Estimated by a model fitted to DFT

| compound | system | functional | charge-neutral pair binding energy [eV] |
|---|---|---|---|
| quartz-type GeO2 | titanium atom occupying a germanium site beside a boron atom occupying a germanium site | ML-estimated HSE06 | 0.32 |